Bi3Sr8SbTe2 (space group P1) by ML-r2SCAN + SOC → valence spin splitting 3.20 meV